Estimated by a model fitted to DFT

cubic C(100) with a cubic Pb(111) overlayer
functional: ML-estimated r2SCAN+rVV10
remark: this method failed a lab check: work of separation
work of separation: 2.52 J/m²

cubic ThGe(100) with a cubic HfN(100) overlayer
functional: ML-estimated r2SCAN+rVV10
work of separation: 1.63 J/m²

Pbam Ti9Se2(100) on Pnma Pt2Ge3(100)
functional: ML-estimated r2SCAN+rVV10
work of separation: 4.15 J/m²

Ni(111) on TiSi-ended Ti5Si3(10−11) (Mn5Si3 structure)
functional: ML-estimated r2SCAN+rVV10
remark: this method has passed no lab check, and failed one on pairs that react
work of separation: 4.01 J/m²

tetragonal Mo₃B₂(110) with a cubic Nb₃Sn(110) overlayer
functional: ML-estimated r2SCAN+rVV10
work of separation: 6.24 J/m²

tetragonal W₂B(211) with a tetragonal Sn(110) overlayer
functional: ML-estimated r2SCAN+rVV10
work of separation: 2.79 J/m²

monoclinic Bi₂In₄S₉(001) with an orthorhombic NdScO₃(100) overlayer
functional: ML-estimated r2SCAN+rVV10
work of separation: 1.18 J/m²

cubic ZrRh₃(110) with a cubic CuS₂(100) overlayer
functional: ML-estimated r2SCAN+rVV10
work of separation: 3.14 J/m²

orthorhombic Pd₃B(110) with an orthorhombic TiSi(001) overlayer
functional: ML-estimated r2SCAN+rVV10
work of separation: 3.19 J/m²

hexagonal Mo₂GaC(0001) with a cubic HfMo₂(110) overlayer
functional: ML-estimated r2SCAN+rVV10
work of separation: 5.13 J/m²

Cmcm LaRh(001) on I41/amd CaCrO4(101)
functional: ML-estimated r2SCAN+rVV10
remark: this method failed a lab check: work of separation
work of separation: 2 J/m²

tetragonal SrGa₄(101) with a hexagonal Yb₃Si₅(101̄1) overlayer
functional: ML-estimated r2SCAN+rVV10
work of separation: 1.81 J/m²

monoclinic Gd₃BiO₃(100) with a cubic CsCl(100) overlayer
functional: ML-estimated r2SCAN+rVV10
work of separation: 0.79 J/m²

P-62m Pt2Ge(10-11) on I-42d AgAlS2(101)
functional: ML-estimated r2SCAN+rVV10
remark: this method failed a lab check: work of separation
work of separation: 1.35 J/m²

4H SiC(112̄0) with a monoclinic Sr₂Ru₃O₁₀(100) overlayer
functional: ML-estimated r2SCAN+rVV10
remark: this method failed a lab check: work of separation
work of separation: 1.47 J/m²

cubic SiC₂N₄(110) with a cubic LaMg(110) overlayer
functional: ML-estimated r2SCAN+rVV10
remark: this method failed a lab check: work of separation
work of separation: 1.58 J/m²

tetragonal MoSi₂(110) with a hexagonal Cr₂AlC(0001) overlayer
functional: ML-estimated r2SCAN+rVV10
work of separation: 5.02 J/m²

cubic RuSi(110) with an orthorhombic KO(110) overlayer
functional: ML-estimated r2SCAN+rVV10
work of separation: 1.47 J/m²

cubic TiTc(100) with a trigonal Ti₂O(101̄0) overlayer
functional: ML-estimated r2SCAN+rVV10
work of separation: 6.09 J/m²

orthorhombic CaAg(010) with a hexagonal YCu₅(101̄0) overlayer
functional: ML-estimated r2SCAN+rVV10
work of separation: 1.99 J/m²

tetragonal AlInAs₂(112) [zincblende (110)] with a cubic IrAs₃(110) overlayer
functional: ML-estimated r2SCAN+rVV10
work of separation: 1.38 J/m²

cubic PbS(100) with a tetragonal KN₃(001) overlayer
functional: ML-estimated r2SCAN+rVV10
work of separation: 0.33 J/m²

orthorhombic Ca₂SnO₄(111) with a cubic VFeSb(110) overlayer
functional: ML-estimated r2SCAN+rVV10
work of separation: 1.66 J/m²

orthorhombic SrSnO₃(010) with a tetragonal HfSiS(001) overlayer
functional: ML-estimated r2SCAN+rVV10
remark: this method failed a lab check: work of separation
work of separation: 0.89 J/m²

Re(0001) on V2O5(001) (shcherbinaite structure)
functional: ML-estimated r2SCAN+rVV10
remark: this method failed a lab check: a work of adhesion's change between two substrates
work of separation: 1.5 J/m²

Fm-3m Pd(110) on Pm-3m LaAlO3(110)
functional: ML-estimated r2SCAN+rVV10
remark: this method failed a lab check: work of separation
work of separation: 1.61 J/m²

P63/mmc Pm(0001) on P42/nmc HfO2(100)
functional: ML-estimated r2SCAN+rVV10
remark: this method failed a lab check: work of separation
work of separation: 1.67 J/m²

cubic HoTe(100) with a cubic Cu₁₅Si₄(100) overlayer
functional: ML-estimated r2SCAN+rVV10
work of separation: 1.73 J/m²

trigonal CaSb₂O₆(112̄0) with a cubic Cu(110) overlayer
functional: ML-estimated r2SCAN+rVV10
remark: this method failed a lab check: work of separation
work of separation: 1.66 J/m²

orthorhombic Y₄C₅(010) with a cubic FeRh(111) overlayer
functional: ML-estimated r2SCAN+rVV10
work of separation: 3.8 J/m²

hexagonal Li₃As(101̄0) with a hexagonal BeO(101̄0) overlayer
functional: ML-estimated r2SCAN+rVV10
work of separation: 0.78 J/m²

monoclinic CoGe(001) with a hexagonal TaB₂(101̄1) overlayer
functional: ML-estimated r2SCAN+rVV10
work of separation: 3.55 J/m²